A fitted model's guesses for known or invented materials (not first-principles results):

MnTa4S8 [P63/mmc, #194] by ML-r2SCAN -> interband ε2 (1.25 eV) 2.38